- TlAgTe(001) on top of CuPN2(100): ML-r2SCAN+rVV10 with HSE06 band edges valence band discontinuity ΔEv (positive if higher in TlAgTe) 0.7 eV
- tin selenide (100) (Pnma) on top of calcium telluride (100), fit 2: ML-r2SCAN+rVV10 with HSE06 band edges valence band discontinuity ΔEv (positive if higher in SnSe) 0.2 eV
- cubic hafnium oxide (111) on top of strontium peroxide (001): ML-r2SCAN+rVV10 with HSE06 band edges valence band discontinuity ΔEv (positive if higher in HfO2) -1.0 eV
- c-BN(110) on top of lanthanum nitride (100): ML-r2SCAN+rVV10 with HSE06 band edges valence band discontinuity ΔEv (positive if higher in BN) -2.8 eV